Surrogate-model predictions

{"compound": "HfO2", "space_group": "Pca21", "system": "Na on Hf's site next to Ti on Hf's site", "method": "ML-predicted HSE06", "remark": "shallow levels aren't counted", "(-/3-) thermodynamic transition level above the valence band edge [eV]": 1.65}